Output of a DFT surrogate for real and hypothetical materials:

## Gd3SbO7 (P-1)
ML-DFT (r2SCAN) results
remark: without LO-TO splitting
highest zone-center phonon: 763 cm⁻¹

## cubic In4SbP3 (P-43m)
ML-r2SCAN+rVV10 results
remark: without LO-TO splitting
highest zone-center phonon: 313 cm⁻¹